ML-r²SCAN, averaged at 300 K, over all directions gives Co7Tl14AlLi7OF43 (P-1, #2) a direction-averaged hole mass of 18.2 m0. ML-DFT (r2SCAN) gives a (100) slab of CuB11S12O54 (P1, #1) a surface energy of 0.37 J/m². ML-r²SCAN+rVV10 gives amorphous Sn88Ga6Se6 oxide (remark: a learned potential made the glass) an E of 123 GPa. ML-hybrid DFT (HSE06) predicts that Ba2YTaO6 (I4/m) has an optical permittivity ε_opt of 4.05. ML-DD-RSH-CAM gives a Sn dopant on an In site in In2MoO10Te2 (P21/c, #14) (remark: further charges may be stable) a (0/-) thermodynamic transition level above the valence band edge of 4.19 eV. ML-hybrid DFT (HSE06) predicts that Bi2ScMgSr2HO (P3m1, #156) has an estimated energy gap of 0.98 eV. ML-DFT (PBEsol) predicts that a (111) slab of BaMgZnP2 (barium magnesium zinc phosphide) (C2/m, #12) has a VBM depth below vacuum of 3.51 eV. ML-r²SCAN+rVV10 with HSE06 band edges predicts that SrBi2Ta2O9(100) (Cmc21) deposited on RbHoO2(10-11) (R-3m), fit 4 (remark: 4f levels left out) has a valence band step from RbHoO2 to SrBi2Ta2O9 of -0.55 eV. ML-r²SCAN+rVV10 predicts that (NO2)MoOF5 (Cm) has a mh* of 22.3 m0. ML-DFT (r2SCAN) gives non-crystalline Si0.65P0.2Ba0.15O1.95 (remark: a learned potential made the glass) a DC dielectric constant of 5.60. ML-r²SCAN with HSE06 band edges predicts that Nb on Zr's site in Zr3TiO8 (I-42m) (remark: further charges may be stable) has a (0/-) thermodynamic transition level above the valence band edge of 4.30 eV. ML-DFT (r2SCAN) predicts that Au10Sn3Cu2Zn3Y3 (Cm, #8) has a bulk modulus B of 105 GPa. ML-r²SCAN+rVV10 gives CsNdMnS3 (cesium neodymium manganese sulfide) (Cmcm, #63) a shear modulus G of 17.5 GPa. ML-r²SCAN with HSE06's shift predicts that amorphous 42Ta₂O₅-31P₂O₅-27Na₂O (mol%) (remark: a learned potential made the glass; this method failed a lab check) has an estimated optical band gap Eg from the Tauc plot of 4.93 eV. ML-r²SCAN with HSE06 band edges predicts that a Li dopant on a Ca site in MgCaB2O5 (R-3, #148) (remark: further charges may be stable) has a (0/-) thermodynamic transition level above the valence band edge of 1.70 eV. ML-DFT (r2SCAN) gives LaTaB (lanthanum tantalum boride) (P42/mmc, #131) a shear modulus G of 38.7 GPa.